Estimates from a network trained on simulations for real and hypothetical materials (not calculations).

Compound; Space group; Functional; Volume [Å³ per atom]
Na8YMg2Zr6Ti3N17; No. 160; ML-r²SCAN; 12.2
AgAm3(TlO3)4; No. 155; ML-r²SCAN; 14.9
osmium silicide Os3Si4; No. 98; ML-GGA-PBEsol; 13.9
Gd7Zn3 intermetallic; No. 186; ML-r²SCAN; 27.7